Machine-learning estimates for real and hypothetical materials.

Crystal & Functional & Remark & Electron barrier height [eV] \\
\hline
Cu$_3$Au(111)–PbI$_2$ monolayer interface & ML-r2SCAN+rVV10 with HSE06 band edges & this method failed a lab check & 0.00 \\
monolayer SnS2 on Mo(111) & ML-r2SCAN+rVV10 with HSE06 band edges & this method failed a lab check & 0.77 \\
Mo(110)–Bi$_2$Se$_3$ monolayer interface & ML-r2SCAN+rVV10 with HSE06 band edges & this method failed a lab check & -0.48 \\
monolayer PdSe2 on Ru(11-20) & ML-r2SCAN+rVV10 with HSE06 band edges & this method failed a lab check & 1.23 \\
Sn(101)–ZrS$_2$ monolayer interface & ML-r2SCAN+rVV10 with HSE06 band edges & this method failed a lab check & 0.32 \\
monolayer antimonene on Nb(100) & ML-r2SCAN+rVV10 with HSE06 band edges & this method failed a lab check & 1.17 \\
TaSe$_2$–GaS monolayer interface & ML-r2SCAN+rVV10 with HSE06 band edges & this method failed a lab check & 1.95 \\
AuAl$_2$(111)–arsenene monolayer interface & ML-r2SCAN+rVV10 with HSE06 band edges & this method failed a lab check & 0.64 \\